Crystal & Space group & System & Functional & Remark & Formation energy (E$_F$ = E$_g$/2) [eV] \\
\hline
benitoite-type BaSi$_4$O$_9$ & - & Mg atom occupying a Si lattice site, defect formation energy minimized over growth conditions & ML-r²SCAN with HSE06 band edges & further charges may be stable & 1.19 \\
low cordierite Al$_4$Mg$_2$Si$_5$O$_{18}$ & - & Be atom occupying an Al lattice site, defect formation energy minimized over growth conditions & ML-r²SCAN with HSE06 band edges & further charges may be stable & 0.40 \\
CdIn4As4S & R3m & interstitial H, in the growth that favours it most & ML-r²SCAN+rVV10 with HSE06 band edges & further charges may be stable & 1.25 \\
LiTc$_2$Mo$_{15}$AsS$_{33}$ & P6$_3$mc & interstitial As, in the growth that favours it most & ML-r²SCAN+rVV10 with HSE06 band edges & further charges may be stable & 2.53 \\